# Output of a DFT surrogate for known or invented materials

With ML-r2SCAN, we obtain for In3ZnRh4 (space group Pmmm) a modulus of rigidity of 78 GPa.
With ML-r2SCAN, we obtain for the interface between YZn and β-Ga2O3(010) a specific interfacial energy of -3.0 J m⁻².
Calculations on V(Ir)^0 in IrEr2P3 (space group P63/mmc) (Ir-rich growth conditions) with ML-r2SCAN yield a formation energy E_f of 2.4 eV.
With ML-HSE06, we obtain for IrCaNaH6 (space group P-3) an optical permittivity ε_opt of 3.5.
With ML-r2SCAN, we obtain for Ta2Zr4C5 (space group C2/m) a K_0 of 219 GPa.
Calculations on Rh6AuGe (space group P-4m2) with ML-r2SCAN yield an E_f of -0.1 eV/atom.
With ML-r2SCAN, we obtain for a (221)-oriented surface of Nb3ScC4 (space group Pm-3m) a surface energy σ of 2.4 J m⁻².
With an ML model of the study of a defect (r2SCAN, against HSE06's band edges), we obtain for F(i) in NbYO4 (space group C2/c) (remark: further charges may be stable) a ΔH_f of the defect at E_F = E_VBM + E_g/2 in its most favorable growth limit of 2.0 eV.